Estimates, from a fitted model

For each compound: ML-estimated Debye temperature [K]; ML-estimated atomic volume Ω [Å³/atom]; ML-estimated highest zone-centre phonon frequency [cm-1]
Nb1 Pt2 Sn1: 156 17.01 170
W5P0.5B2.5: 424 12.04 630
Co12 P7 Tb2: 469 12.26 440
LaSi1.6Co0.4: 360 21.0 400
Bi2 Zr1: 211 26.2 170
LiGa1.9Si0.1Rh: 319 13.56 420
HfV2Ge4: 403 15.49 320
S0.9O0.1: 190 24.6 850